Surrogate-model predictions

Within ML-HSE06, a nearest-neighbor pair of tin substituting for zinc and lanthanum on the zinc site in zinc-blende ZnTe is found to have a binding energy (positive if they attract) (Fermi level at the valence band's top) of -0.47 eV.
A vacant C site next to substitutional Sn on the Si site in 4H-SiC was studied in ML-estimated HSE06, where its pair binding energy for a Fermi level at the conduction band's bottom equals 1.71 eV.
Ca at a site normally held by Al immediately neighbouring Re on the La sublattice in rhombohedral LaAlO3 was studied in surrogate HSE06, where its neutral-state association energy equals 3.77 eV.
Within ML-HSE06, a nearest-neighbor pair of a Zr_In substitution and Ga in place of one P atom in zinc-blende InP is found to have a neutral-state association energy of 1.16 eV.
A nearest-neighbor pair of the aluminum vacancy and lutetium at an aluminum site in theta-Al2O3 was studied in ML-HSE06, where its reaction energy gain for Lu_Al(0) + v_Al(-3) → Lu_Al–v_Al(-3) equals 0.39 eV.
A complex of an extra Mn atom between lattice sites and the O_i defect at nearest-neighbour separation in beta-Ga2O3 (space group C2/m) was studied in ML-estimated HSE06, where its energy released by the reaction Mn_i(+1) + O_i(-1) → Mn_i–O_i(0) equals 2 eV.
Interstitially diffusing He in Rh (space group Fm-3m) (fcc) was studied in ML-estimated r2SCAN, where its migration barrier equals 0.23 eV.
Within ML-estimated HSE06, Zr migration by the vacancy mechanism in GaN (space group P63mc) (wurtzite, on Ga's site, paired with a vacancy of Ga, charge -2) is found to have a rate-limiting migration barrier of 2.44 eV.
The +2 state of Hf in interstitial configuration in GaAs (space group F-43m) (zinc-blende) was studied in estimated HSE06, where its migration energy equals 1.71 eV.
The Ca-on-La substitution as a nearest neighbour of substitutional Al on the La site in hexagonal La2O3 (space group P-3m1) was studied in ML-HSE06 (remark: shallow levels aren't counted), where its transition level for +1/0 relative to the VBM equals 0.81 eV.
The first-neighbour pair formed by Be occupying one C site and N at an interstitial site in C (space group Fd-3m) was studied in ML-HSE06 (remark: shallow levels aren't counted), where its +1/0 thermodynamic level (from VBM) equals 1.46 eV.
Within ML-predicted HSE06, an empty Zn lattice site in the first coordination shell of Ge at a site normally held by Zn in InGaZnO4 (space group P2/m) (an ordered alloy) is found to have a charge-conserving binding energy for Ge_Zn(+2) + v_Zn(0) → Ge_Zn–v_Zn(+2) of 0.52 eV.
Within surrogate HSE06, the Co interstitial immediately neighbouring Te at a site normally held by Si in silicon is found to have a binding energy of the neutral pair of 0.45 eV.
The 1NN complex of an interstitial Co atom with the Mo_Hf substitutional defect in monoclinic HfO2 (space group P21/c) was studied in ML-predicted HSE06, where its binding energy (positive if they attract) (Mo_Hf(-1) + Co_i(-1) → Mo_Hf–Co_i(-2)) equals 0.62 eV.
One P atom in place of a host N atom in the first coordination shell of a single Y atom replacing Al in wurtzite AlN (space group P63mc) was studied in ML-HSE06, where its neutral binding energy equals -0.26 eV.
Vacancy-assisted Ni on N sites (with V_N) in rock-salt TiN was studied in ML-r2SCAN, where its long-range migration barrier equals 3.54 eV.